Estimates, from a fitted model

monoclinic Pr<sub>3</sub>BNCl<sub>3</sub> (P2<sub>1</sub>/m)    ML-estimated volume per atom V₀    22 Å³
TiSiRu2N has an ML-estimated volume per atom of 12.7 Å³ at room temperature.
The ML-estimated average atomic volume of Si<sub>2</sub>Au<sub>7</sub> is 16.5 Å³/atom at ambient temperature.
The room-temperature ML-estimated average atomic volume in CdNiSe<sub>4</sub>O<sub>4</sub>N<sub>4</sub> is 18.1 Å³.
LaNaP<sub>2</sub>Se<sub>6</sub>    ML-estimated average atomic volume    25.1 Å³
material=KS6As4Cl [P6/mmm], property=ML-estimated mean atomic volume, value=24.9 Å³
Nb<sub>3</sub>Na<sub>3</sub>Ge<sub>2</sub>O<sub>13</sub> has an ML-estimated average volume per atom of 13.5 Å³ at room temperature.
Right, the ML-estimated atomic volume Ω of CuCr<sub>1.7</sub>Sn<sub>0.3</sub>S<sub>4</sub> (copper chromium tin sulfide) is 17.06 Å³.
The ML-estimated volume per atom of K2Bi2S9Se3F2 is roughly 23 Å³/atom.
The reference value for the ML-estimated volume per atom of ZnBeAsO<sub>4</sub>F is 11.14 Å³.
Table 1. Selected properties of Cs2Cd3P4O14. ML-estimated mean atomic volume: 16.03 Å³
"Sr<sub>6</sub>InAs<sub>5</sub> (strontium indium arsenide)","ML-estimated volume per atom","30 Å³"